Estimated by a model fitted to DFT

Crystal & Method & Remark & Result \\
\hline
MoSi2(001)/Sb2S3(100) & surrogate r²SCAN+rVV10 & this method failed a lab check: work of separation & work of separation per unit area 1.16 J/m² \\
Re(0001)/BaSO4(100) interface & surrogate r²SCAN+rVV10 & this method failed a lab check: a work of adhesion's change between two substrates & interface separation energy 0.67 J/m² \\